Rough figures, taken from calculations and perturbed at random

According to approximate HSE06, the nearest-neighbour pair of a single Se atom replacing S and one Re atom in place of a host Mo atom in bulk 2H-MoS2 (remark: the donor level of Re_Mo is probably too deep) has a neutral-state association energy of 0.01 eV.

At the approximate HSE06 level, F on O's site next to N on O's site in monoclinic HfO2 (remark: F_O–N_O(+6) may not be converged; N_O(+5) may not be converged) shows a binding energy (positive if they attract) (F_O(+1) + N_O(+5) → F_O–N_O(+6)) of -1.01 eV.

According to approximate r2SCAN, Si atom at an interstitial site in the +4 charge state in rhombohedral LaAlO3 (remark: r2SCAN's barrier changed by +0.31 eV from the smaller supercell to the larger, so it may not be converged in the cell's size) has a rate-limiting migration barrier (in all three dimensions) of 0.99 eV.

According to approximate r2SCAN, mobile interstitial H in Ru (space group P63/mmc) (hcp) has a migration barrier (along [0 0 1]) of 0.64 eV.

At the approximate HSE06 level, the N_O-Ti_Mg complex in MgO (space group Fm-3m) shows a complex binding energy, N_O(0) + Ti_Mg(+2) → N_O–Ti_Mg(+2) of 0.52 eV.

At the approximate HSE06 level, Ge on Al's site next to S on N's site in 2H-AlN shows a 0/-1 charge-state transition energy above the VBM of 5.52 eV.

At the approximate HSE06 level, a nearest-neighbor pair of a vacant O site and F at an O site in θ-Al2O3 shows a binding energy with pair and constituents neutral of 0.78 eV.

At the approximate r2SCAN level, B hopping via vacancies in NiSi (space group Pnma) (orthorhombic, on Si's site, paired with a vacancy of Si) shows a diffusion barrier (along [0 1 0]) of 1.13 eV.

According to approximate HSE06, the complex formed by a vanadium atom occupying a Si lattice site and a B atom occupying a Si lattice site in 4H-carborundum has a binding energy Eb for n-type limit, EF = Ec (energy released on pairing) of -0.53 eV.

According to approximate HSE06, Mg occupying one Ga site adjacent to the Li_Ga substitutional defect in wurtzite GaN has a depth of the -1/-2 level below the CBM of 2.14 eV.

At the approximate HSE06 level, the Si-on-Ga substitution in the first coordination shell of the V_Ga defect in ZB GaAs (remark: v_Ga can rearrange into a lower defect) shows a binding energy of the pair in charge state -1 of 0.98 eV.

At the approximate HSE06 level, a potassium atom at an interstitial site beside aluminum on the silicon site in α-quartz SiO2 shows a defect-pair binding energy for Al_Si(0) + K_i(+1) → Al_Si–K_i(+1) of 1.01 eV.